Learned estimates of DFT results for possibly hypothetical materials (not first-principles results):

- amorphous Ta44Ti44Cu8Hf4 oxide: ML-r2SCAN+rVV10 (remark: a learned potential made the glass) per-atom formation energy -3.1 eV per atom
- Al₀.₃₇₅Ga₀.₆₂₅P₀.₀₆₂₅Sb₀.₉₃₇₅/CdSe heterojunction, coherently strained to (001)-oriented GaSb: ML-HSE06 + spin-orbit coupling (remark: this method failed a lab check) conduction-band edge of CdSe above that of Al₀.₃₇₅Ga₀.₆₂₅P₀.₀₆₂₅Sb₀.₉₃₇₅ -1.0 eV
- a-Cu–Zr–Ni–B (44 at.% Cu, 27 at.% Zr, 12 at.% Ni and 17 at.% B): ML-r2SCAN meta-GGA (remark: a learned potential made the glass) density (d) 7.6 g/cm³
- film of a-Si₀.₈Ga₀.₂O₁.₉ on ML MoS₂: ML-r2SCAN with hybrid band edges (remark: a learned potential made the glass; this method failed a lab check) electron tunneling barrier 2.2 eV
- Pd₈BAs₂ (C2/m, no. 12): ML-r2SCAN meta-GGA plasma frequency 4.0 eV
- Cd₂Cu₂Ba₂S₅ (C2/m, no. 12): ML-r2SCAN and r2SCAN+rVV10 total (electronic + ionic) dielectric constant 14
- Mo₂MnCaO₈ (I4̄m2, no. 119), Mo/Ca site exchange, charge: 0: ML-r2SCAN meta-GGA swap energy ΔE_swap for two nearby atoms 3.8 eV
- amorphous Si46Se54: ML-r2SCAN+rVV10 (remark: a learned potential made the glass) density (d) 3.2 g/cm³
- amorphous Ir70Co13W17: ML-r2SCAN meta-GGA (remark: a learned potential made the glass; the modulus is about 15% above a fully relaxed glass's) Young's modulus 191 GPa
- LaBi3S8 (Cm), temperature: 300: ML-r2SCAN+rVV10 κ_L (avg., isotopically pure, 300 K, r2SCAN-BTE) 1.2 W/m-K
- P63/mmc Zr(10-10) on I-42d CuAlSe2(110), fit 4: ML-r2SCAN+rVV10 with HSE06 band edges (remark: this method failed a lab check) Φ_Bn 0.8 eV
- ZnZr₈C₄ (210) (I4/m, no. 87): an ML model of the study of adsorption in HSE06 (starting from r2SCAN's structures) HSE06 ΔE_ads(F) -3.0 eV
- Ca₃MgSe₄ (Cmmm, no. 65): ML-r2SCAN and r2SCAN+rVV10 high-frequency dielectric constant 5.3
- non-crystalline Ti–Si–H (30 at.% Ti, 32 at.% Si and 38 at.% H, ρ = 2.329 g/cm³): ML-r2SCAN meta-GGA (remark: a learned potential made the glass) static relative permittivity 17
- LiTeAsO₆ (R3, no. 146): ML-r2SCAN+rVV10 (remark: without LO-TO splitting) maximum zone-center phonon frequency (no LO-TO splitting) 814 cm⁻¹
- Pt₃NiGa₅Hf₆Ca₃ (P6̄2m, no. 189): ML-r2SCAN meta-GGA intrinsic resistivity at 300 K 77 μΩ·cm
- Pbam PbZrO₃(100) covered by P2₁3 ZrOS(110): ML-r2SCAN+rVV10 with HSE06 band edges valence-band edge of ZrOS above that of PbZrO₃ -0.7 eV
- Al (aluminum), isolated Rh solute atom: ML-r2SCAN meta-GGA solution energy relative to the elemental solute -2.2 eV
- MgNa₂GeTe₄ (I4̄2m, no. 121), point defect Al_{Ge}: ML-DD-RSH-CAM (remark: further charges may be stable) (+1/0) defect level above the top of the valence band 0.2 eV
- ZnF₂(100) with a Co(0001) overlayer: ML-r2SCAN+rVV10 (remark: this method failed a lab check) work of separation 0.8 J m-2
- Ni2Zn3 (I4/mmm): ML-r2SCAN, from the Fermi surface average plasma frequency 6.2 eV
- Fd3̄m LaMg₂(111)/Fm3̄m SnF₃(111) stack: ML-r2SCAN+rVV10 with HSE06 band edges (remark: this method failed a lab check) Φ_Bn 0.5 eV
- La2MgZnSi2Sb2 (Cmm2): ML-r2SCAN+rVV10 predicted E_gap 0.0 eV
- Nb/In₂AsP(001) contact: ML-r2SCAN meta-GGA interfacial energy γ -0.5 J m-2
- NiCu₂GeO₅ (Cc, no. 9): ML-r2SCAN+U shear modulus μ 49 GPa
- GaPtLu (P6̄2m, no. 189): ML-PBEsol + spin-orbit coupling intrinsic resistivity at 300 K 37 μΩ·cm
- HfTa5Cr3C4 (P21/c): ML-r2SCAN, quasi-harmonic to first order direction-averaged linear expansion coefficient α_L(300 K) computed with the r2SCAN functional 5 ppm/°C
- ZrPt₃/In₂AsP(001) contact: ML-r2SCAN with HSE06 band edges (remark: this method failed a lab check) Φ_Bn 0.0 eV
- Ta₃NaO₈ (001) (C2/c, no. 15), from the bulk band edges: ML-r2SCAN meta-GGA IP 8.5 eV
- Bi₂Te₂Se (R3̄m, no. 166): ML-HSE06+D3 total (electronic + ionic) dielectric constant 62
- Mo(110) on LaPO4(010) (monazite structure): ML-r2SCAN+rVV10 with HSE06 band edges Φ_Bn 3.1 eV
- CaZn2As2 (P-3m1), Fe on Zn's site: ML-HSE06 hybrid DFT (remark: further charges may be stable) (0/-1) defect level above the top of the valence band 0.8 eV